compound, space group, system, functional, remark, result
Cs3P, P63/mmc, "(10-10) surface, from the bulk band edges", ML-HSE06, -, valence band maximum below the vacuum level 1.87 eV
calomel (dimercury dichloride), -, -, ML-HSE06, -, estimated energy band gap 3.06 eV
"InGaAs (68.75% In)–GaAsSb (6.25% Sb) heterointerface, coherently strained to (001)-oriented InP", -, -, ML-HSE06 + SOC, this method failed a lab check, valence band offset E_v(first layer) − E_v(second layer) -0.16 eV
beryllium in hexagonal close-packed cobalt at 550 K, -, -, ML-r2SCAN, -, free energy of grain boundary segregation -0.28 eV
PdZr₃ (112̄0) surface, #194, -, ML-r2SCAN, -, surface formation energy 1.76 J m⁻²
Sr₇Au₅ (110) surface, #12, -, ML-r2SCAN+rVV10, -, surface formation energy 0.59 J m⁻²
NiMn (221) surface, #221, -, ML-r2SCAN, -, surface formation energy 2.19 J m⁻²
ZrSiOx glass (Zr:Si = 75:25), -, -, ML-r2SCAN, a learned potential made the glass, low-frequency dielectric constant 17.3
CsAgTe₃, #15, -, ML-r2SCAN+rVV10, -, ΔE_f -0.45 eV atom⁻¹
Y₄Zr₄SeO₁₃, #20, "(O_Se + Se_O) defect complex, charge: 0", ML-r2SCAN, -, antisite pair formation energy (nearby sites) 2.73 eV
Ca₂GaAl₂ (131) surface, #12, -, ML-r2SCAN, -, surface formation energy 0.84 J m⁻²
amorphous As37Si17Te46, -, -, ML-r2SCAN+rVV10, a learned potential made the glass, formation energy relative to the pure elements 0.07 eV atom⁻¹
Cs₂AuP, #7, "neutral vacant Au site, Au-rich conditions", ML-r2SCAN+rVV10, -, ΔE_f 1.38 eV
NdIr2AlB, P2/m, (10-3) surface, ML-r2SCAN, -, vacuum work function 3.98 eV
Cs7Dy7PtSe2S14, Pmn21, -, ML-r2SCAN+rVV10, -, shear modulus G 25.2 GPa
SrSi5, P6/mmm, (10-10) surface, ML-PBEsol, -, vacuum work function 3.17 eV
BaSiN₂, #64, -, ML-r2SCAN, -, incompressibility 104 GPa
Li₂PrNdTe₄, #10, -, ML-HSE06, 4f levels left out, estimated energy band gap 1.29 eV
actinium trichloride, #176, Se dopant on a Cl site, ML-HSE06, further charges may be stable, (-/0) thermodynamic transition level above the valence band edge 2.79 eV
CeZn4In, F-43m, (100) surface, ML-RPBE, -, RPBE adsorption energy of C 2.94 eV
orthorhombic CaTi₂O₄ (001) on top of orthorhombic Ta₃N₅ (023), -, -, ML-r2SCAN+rVV10, this method failed a lab check, W_sep 2.17 J m⁻²
"NbGa3 on Si(001), with segregated Pt", -, -, ML-r2SCAN, -, γ_int 0.72 J m⁻²
CsCl-type ThTe (100) on top of hexagonal NbAu₂ (101̄1), -, -, ML-r2SCAN+rVV10, this method failed a lab check, W_sep 3.71 J m⁻²
SnO monolayer in contact with Hf (0001), -, -, ML-r2SCAN+rVV10 with HSE06 band edges, this method failed a lab check, electron injection barrier 1.60 eV